# Approximate values from a learned model for known or invented materials (not simulated directly)

formula  symmetry  system  method  remark  result
1L ZrS₂ on a HfTe₂ electrode  -  -  ML-r²SCAN+rVV10 with HSE06 band edges  this method failed a lab check  Schottky barrier to the conduction band 0.3 eV
amorphous Ti₂₆.₁Hf₄.₁Y₃.₇O₆₆  -  -  ML-r²SCAN with HSE06's shift  a learned potential made the glass; this method failed a lab check  estimated Tauc bandgap Eg 4.1 eV
Ca₆Ni₃Mg₅  Cm  -  ML-DFT-r2SCAN  -  estimated band-gap energy 0.0 eV
NaYMgTeSe₂  R3m  (0001) surface, from the bulk band edges  ML-DFT-HSE06  -  ionization potential 3.0 eV
AgSb₂O₆  C2/c  -  ML-r²SCAN+U  -  bulk modulus K 113 GPa
junction between In₀.₁₂₅Al₀.₈₁₂₅Ga₀.₀₆₂₅As₀.₆₈₇₅P₀.₃₁₂₅ and Hg₀.₅Zn₀.₅Te, pseudomorphic on In₀.₁₂₅Al₀.₈₇₅Sb(001)  -  -  ML-HSE06+SOC  this method failed a lab check  valence band offset of In₀.₁₂₅Al₀.₈₁₂₅Ga₀.₀₆₂₅As₀.₆₈₇₅P₀.₃₁₂₅ with respect to Hg₀.₅Zn₀.₅Te -0.3 eV
Ni₉PdPt₂  P4/mmm  (100) surface  ML-DFT-r2SCAN  -  energy of sulfur adsorption with the regularized-restored SCAN (r²SCAN) functional -2.4 eV
MgNb2N  Amm2  -  ML-DFT-r2SCAN  -  plasma energy 3.8 eV
rhombohedral CdCl₂(0001)/cubic KCl(100) heterostructure, coincidence cell 2  -  -  ML-r²SCAN+rVV10 with HSE06 band edges  -  valence band offset of CdCl₂ with respect to KCl -1.6 eV
Li2O  Fm-3m  -  ML-DFT-r2SCAN  -  r2SCAN-BTE orientationally averaged lattice thermal conductivity at 300 K in the isotopically pure limit 24 W m-1 K-1
Li₂Ca₂MgSn₂Te₆  R3̄m  H interstitial  an ML model of the study of a defect (r²SCAN, against HSE06's band edges)  further charges may be stable  E_form (mid-gap Fermi level, growth conditions favoring the defect) 1.5 eV
Cs₂CaMnHg₂Se₅  P1  -  ML-DFT-HSE06  -  high-frequency dielectric constant ε∞ 5.1